| Formula | Symmetry | Functional | Result |
|---|---|---|---|
| MnVSi | Pnma | ML-DFT (r2SCAN) | largest intraband plasma frequency 1.7 eV |
| Ta3CuO8 | P-62m | ML-DFT (r2SCAN) | logarithmic derivative of the magnetic moment with respect to volume 0.1 |
| CuSnV2O6 | C2 | ML-r2SCAN+U | highest magnetic moment on any atom 1.4 μB |
| CdPbSrO2Cl2 | Cm | ML-r2SCAN with spin–orbit coupling | spin splitting ΔCB 116 meV |